Estimates from a network trained on simulations for materials that may not exist (not simulated directly)

KBaSiO4H [P2_1] by ML-r2SCAN → electron effective mass m* 0.5 m_e
CaSrBa2Se4 [P2/m] by ML-r2SCAN+rVV10 → electron effective mass m* 0.4 m_e
C18H16Cl2Cu4O2S2 [P-1] by ML-r2SCAN+rVV10 → electron effective mass m* 5 m_e
Cu2V2Rb3As2O14 [I-4] by ML-r2SCAN → electron effective mass m* 17 m_e
Li2PtP4O12 [P-1] by ML-r2SCAN → electron effective mass m* 11 m_e
ReMgAcO6 [P312] by ML-r2SCAN → electron effective mass m* 1.3 m_e
InHS [P-1] by ML-r2SCAN → electron effective mass m* 0.3 m_e
Nb2FeO7 [C222_1] by ML-r2SCAN+U → electron effective mass m* 2.4 m_e
C18H48Ge5 [R3] by ML-r2SCAN+rVV10 → electron effective mass m* 0.8 m_e
AlBiBa2O6 [R-3m] by ML-r2SCAN → electron effective mass m* 0.5 m_e
MnFr2S2 [Ibam] by ML-r2SCAN, without spin-orbit coupling, over all directions → electron effective mass m* 0.3 m_e
Ba3In2N4 [Cmce] by ML-r2SCAN → electron effective mass m* 0.3 m_e